Surrogate-model predictions for materials that may not exist

* (100) Y₂CuInS₄ surface (space group I4̄, #82): ML-r2SCAN meta-GGA specific surface energy 0.4 J m⁻²
* (111̄) RbCu₅O₃ surface (space group P1, #1): ML-r2SCAN+U+rVV10 specific surface energy 0.6 J m⁻²